According to an ML model of a dielectric-dependent hybrid with spin–orbit coupling, the interface of β-(Al0.25Ga0.75)2O3 with β-Al1.25In0.5Ga0.25O3, (−201) orientation, at the in-plane lattice constant of β-Al0.5Ga1.5O3 (remark: this method failed a lab check) has an electron barrier from the first layer into the second of 0.2 eV.
According to an ML model of a dielectric-dependent hybrid with spin–orbit coupling, the interface of silver tantalate with Y0.5Bi0.5ScO3, (001) orientation, at the in-plane lattice constant of NaNbO3 (remark: this method failed a lab check) has an electron barrier from the first layer into the second of 1.3 eV.
At the ML model of a dielectric-dependent hybrid with spin–orbit coupling level, β-Al0.25Ga1.75O3/β-Ga2O3 on β-Al1.25Ga0.75O3(010) (remark: this method failed a lab check) shows an electron barrier from the first layer into the second of -0.3 eV.
According to an ML model of a dielectric-dependent hybrid with spin–orbit coupling, KTaO3/AgTaO3 on PrScO3(001) (remark: this method failed a lab check) has an electron barrier from the first layer into the second of 0.1 eV.
At the ML model of a dielectric-dependent hybrid with spin–orbit coupling level, the interface of AgNb0.75Sb0.25O3 with potassium niobate, (001) orientation, at the in-plane lattice constant of SrTiO3 (remark: this method failed a lab check) shows an electron barrier from the first layer into the second of -0.1 eV.
At the ML model of a dielectric-dependent hybrid with spin–orbit coupling level, the interface of β-Al0.75In0.25GaO3 with β-(Al0.25Ga0.75)2O3, (001) orientation, at the in-plane lattice constant of β-Al1.25Ga0.75O3 (remark: this method failed a lab check) shows an electron barrier from the first layer into the second of 0.0 eV.
According to an ML model of a dielectric-dependent hybrid with spin–orbit coupling, β-In0.25Ga1.75O3/β-Al0.75Ga1.25O3 on β-Al0.25Ga1.75O3(001) (remark: this method failed a lab check) has an electron barrier from the first layer into the second of 0.8 eV.
According to an ML model of a dielectric-dependent hybrid with spin–orbit coupling, the interface of barium titanate with lanthanum scandate, (001) orientation, at the in-plane lattice constant of SrTiO3 (remark: this method failed a lab check) has an electron barrier from the first layer into the second of 2.8 eV.
At the ML model of a dielectric-dependent hybrid with spin–orbit coupling level, CaSnO3/LaGaO3 on LaScO3(001) (remark: this method failed a lab check) shows an electron barrier from the first layer into the second of 1.5 eV.
According to an ML model of a dielectric-dependent hybrid with spin–orbit coupling, the interface of strontium stannate with PbZr0.75Sn0.25O3, (001) orientation, at the in-plane lattice constant of PbHfO3 (remark: this method failed a lab check) has an electron barrier from the first layer into the second of 0.7 eV.
At the ML model of a dielectric-dependent hybrid with spin–orbit coupling level, LaGa0.75Lu0.25O3/KTaO3 on KNbO3(001) (remark: this method failed a lab check) shows an electron barrier from the first layer into the second of -2.5 eV.
According to an ML model of a dielectric-dependent hybrid with spin–orbit coupling, the interface of lead zirconate with Sr0.5Pb0.5ZrO3, (001) orientation, at the in-plane lattice constant of SrHf0.5Ti0.5O3 (remark: this method failed a lab check) has an electron barrier from the first layer into the second of 0.9 eV.